Zn4B6O12Se in No. 2
functional: ML-HSE06
high-frequency relative permittivity: 3.21

Fe4Bi4Se3O9 in No. 157
functional: ML-r²SCAN
ε∞ (r2SCAN): 8.3

ordered Hg0.5Cd0.5I2 in No. 2
functional: ML-r²SCAN and r²SCAN+rVV10
high-frequency relative permittivity: 4.98

Fr2MnS2 in No. 1
functional: ML-r²SCAN
ε∞ (r2SCAN): 4.09

Cr3WO6 in R3
functional: ML-HSE06, on the structure from r²SCAN+U
high-frequency relative permittivity: 6.05

SiW3Se2O12 in No. 9
functional: ML-HSE06, on the structure from r²SCAN+rVV10
HSE06 electronic dielectric constant: 4.67

FeCr2O4 in Fd-3m
functional: ML-r²SCAN+U and HSE06
high-frequency relative permittivity: 4.86

Cr2TiO5 in No. 2
functional: ML-HSE06, on the structure from r²SCAN+U
high-frequency relative permittivity: 5.23

Cs2TlRh3F12 in No. 166
functional: ML-r²SCANh
high-frequency relative permittivity: 2.95

beryllium diphosphide (BeP2) in No. 96
functional: ML-r²SCAN
ε∞ (r2SCAN): 8.6

CaSn3Ge4Te8 in No. 160
functional: ML-r²SCAN
high-frequency relative permittivity: 31.4

Sn3O5 in C2/c
functional: ML-PBEsol+U
high-frequency relative permittivity: 5.31

Ga2Ti2O7 in No. 12
functional: ML-r²SCAN
high-frequency relative permittivity: 4.43

SrCrSe(PSe4) in No. 15
functional: ML-r²SCAN+U and HSE06
high-frequency relative permittivity: 7.31

Tl2Cr(H2P2O7)2·2H2O in P-1
functional: ML-HSE06
high-frequency relative permittivity: 2.60

TlSbO(O2) in No. 12
functional: ML-r²SCAN
ε∞ (r2SCAN): 4.43